Surrogate-model predictions for materials that may not exist (not first-principles results):

crystal & symmetry & method & electronic band gap at the r2SCAN+SOC level [eV] \\
\hline
BaAgAuSnSe4 & C2 & ML-r2SCAN+SOC & 0.47 \\
RbAl4Ga4Ag3Te7Se7 & Cm & ML-r2SCAN+SOC & 1.28 \\
orthorhombic SnAsF₅ & Pbcm & ML-r2SCAN+SOC & 4.54 \\
rhombohedral ordered RaTe₀.₅S₀.₅ & R3̄m & ML-r2SCAN+SOC & 1.99 \\
triclinic Si₄Te₃H₉S₃ & P1̄ & ML-r2SCAN+SOC & 1.49 \\
HgV2O2F8 & P-1 & ML-r2SCAN+SOC & 3.37 \\
C14H18Ag2Cl4N2 & P21/c & ML-r2SCAN+SOC & 2.17 \\
PbSbSeSF & C2/m & ML-r2SCAN+SOC & 1.03 \\
cubic Mg₄P₆N₁₂Se & I4̄3m & ML-r2SCAN+SOC & 5.55 \\
monoclinic Pu₂NpRb₃Te₆ & C2/m & ML-r2SCAN+SOC & 0.48 \\
AgMo3O9F & Cc & ML-r2SCAN+SOC & 1.63 \\
triclinic Cs₆HBr₂Cl₃ & P1̄ & ML-r2SCAN+SOC & 3.70 \\
cubic Na₆O₅PI & F4̄3m & ML-r2SCAN+SOC & 3.16 \\
cubic Rb₆O₅TaBr & F4̄3m & ML-r2SCAN+SOC & 2.42 \\
tetragonal Mg₃Tl₄F₁₀ & I4/mmm & ML-r2SCAN+SOC & 4.08 \\
tetragonal Sc₂ZnS₄ & I4̄2m & ML-r2SCAN+SOC & 2.01 \\